# Output of a DFT surrogate (not simulated directly)

We ran ML-hybrid DFT (HSE06) on Fr2TcI5Cl (I4mm) and found that its estimated direct gap E_g^dir is 1.95 eV.